Machine-learning estimates, not calculations

| Compound | Space group | System | Theory | Migration barrier [eV] |
|---|---|---|---|---|
| polar orthorhombic HfO2 | - | selenium–vacancy pair moving on the oxygen sublattice, charge state +2 | surrogate r²SCAN | 2.01 |
| zinc-blende ZnSe | - | interstitial tungsten diffusion, charge state +2 | ML-estimated r²SCAN | 0.86 |
| θ-Al2O3 | - | nickel–vacancy pair moving on the aluminum sublattice, charge state -2 | surrogate r²SCAN | 2.71 |
| monoclinic ZrO2 | - | selenium–vacancy pair moving on the oxygen sublattice, charge state -2 | ML-r²SCAN | 3.15 |
| β-Ga2O3 | - | strontium–vacancy pair moving on the gallium sublattice, charge state -4 | ML-estimated HSE06 | 2.32 |
| diamond-cubic Si | - | manganese–vacancy pair moving on the silicon sublattice, charge state +1 | ML-r²SCAN | 1.46 |
| zircon-type HfSiO4 | - | interstitial germanium diffusion, charge state -2 | ML-estimated HSE06 | 0.83 |
| YF3 | Pnma | Fe migration by the interstitial mechanism, orthorhombic, charge +1 | surrogate HSE06 | 1.05 |
| rhombohedral YOF | - | interstitial manganese diffusion, charge state +3 | estimated r²SCAN | 1.95 |
| InP | F-43m | O migration by the interstitial mechanism, zinc-blende, charge -2 | surrogate r²SCAN | 1.79 |
| ordered ferroelectric Hf0.5Zr0.5O2 | - | interstitial chromium diffusion, charge state +2 | ML-estimated r²SCAN | 2.3 |
| wurtzite BeO | - | interstitial hafnium diffusion, charge state +4 | surrogate r²SCAN | 2.72 |
| rhombohedral LiTaO3 | - | interstitial nitrogen diffusion, charge state -1 | estimated r²SCAN | 0.88 |
| hexagonal BN | - | interstitial chromium diffusion, charge state +1 | ML-estimated HSE06 | 0.31 |
| 4H-SiC | - | interstitial titanium diffusion, charge state +3 | ML-predicted HSE06 | 2.68 |
| cuprite Cu2O | - | interstitial tantalum diffusion, charge state 0 | surrogate r²SCAN | 1.02 |
| AlN | P63mc | Sc migration by the interstitial mechanism, wurtzite, charge +1 | surrogate r²SCAN | 1.88 |
| zinc-blende ZnS | - | interstitial tungsten diffusion, charge state +4 | ML-estimated HSE06 | 1.55 |
| C | Fd-3m | Zr migration by the interstitial mechanism, diamond-cubic, charge +1 | surrogate r²SCAN | 2.44 |
| zinc-blende GaP | - | interstitial gold diffusion, charge state -1 | ML-r²SCAN | 0.68 |
| garnet Y3Al5O12 | - | interstitial zirconium diffusion, charge state +2 | ML-estimated r²SCAN | 1.32 |
| fluorite-type NiSi2 | - | tungsten–vacancy pair moving on the silicon sublattice | ML-predicted r²SCAN | 2.05 |
| AlAs | F-43m | Ni migration by the interstitial mechanism, zinc-blende, charge +2 | ML-HSE06 | 0.84 |
| zinc-blende ZnTe | - | interstitial bromine diffusion, charge state -1 | surrogate r²SCAN | 0.94 |
| GaAs | F-43m | Pd migration by the interstitial mechanism, zinc-blende, charge 0 | ML-predicted r²SCAN | 0.32 |
| β-Si3N4 | - | interstitial boron diffusion, charge state +3 | ML-estimated r²SCAN | 0.71 |
| wurtzite GaN | - | interstitial arsenic diffusion, charge state +5 | ML-estimated HSE06 | 2.21 |
| rutile SnO2 | - | interstitial vanadium diffusion, charge state +5 | ML-estimated HSE06 | 0.65 |
| zinc-blende CdTe | - | interstitial manganese diffusion, charge state +2 | estimated r²SCAN | 0.5 |
| rutile GeO2 | - | strontium–vacancy pair moving on the germanium sublattice, charge state -6 | ML-estimated r²SCAN | 2.73 |
| rutile TiO2 | - | interstitial fluorine diffusion, charge state +1 | ML-r²SCAN | 1.51 |